At the ML-r2SCAN+rVV10 shifted to the HSE06 gap level, K2B2As2O (C2/m, no. 12) shows a refractive index at long wavelengths of 2.35. At the ML-r2SCAN+rVV10 shifted to the HSE06 gap level, Cs2Ga2Sb2O (C2/m) shows a refractive index at long wavelengths of 2.86. According to ML-r2SCAN+U shifted to the HSE06 gap, GaSiMoO6 (Pc, no. 7) has a refractive index at long wavelengths of 2.25. According to ML-r2SCAN+rVV10 shifted to the HSE06 gap, Rb2CaCl4 (I4/mmm, no. 139) has a refractive index at long wavelengths of 1.582. According to ML-r2SCAN shifted to the HSE06 gap, Na5Li3Br8 (R-3m, no. 166) has a refractive index at long wavelengths of 1.74. At the ML-r2SCAN+rVV10 shifted to the HSE06 gap level, Si13H9ClI2O2 (P2_1, no. 4) shows a refractive index at long wavelengths of 2.30. At the ML-r2SCAN+rVV10 shifted to the HSE06 gap level, TlBiW2O8 (P1, no. 1) shows a refractive index at long wavelengths of 2.28. At the ML-r2SCAN shifted to the HSE06 gap level, Mg2ZnO2S (Cmc2_1, no. 36) shows a refractive index at long wavelengths of 1.89. According to ML-r2SCAN+rVV10 shifted to the HSE06 gap, Tl2TeO3 (C2/m, no. 12) has a refractive index at long wavelengths of 2.37. At the ML-r2SCAN+rVV10 shifted to the HSE06 gap level, RbAg2BiCl6 (R3, no. 146) shows a refractive index at long wavelengths of 1.95. At the ML-r2SCAN shifted to the HSE06 gap level, InAsF6 (R-3, no. 148) shows a refractive index at long wavelengths of 1.61. At the ML-r2SCAN shifted to the HSE06 gap level, PbCu2(BO3)2 (Pccn, no. 56) shows a refractive index at long wavelengths of 1.91.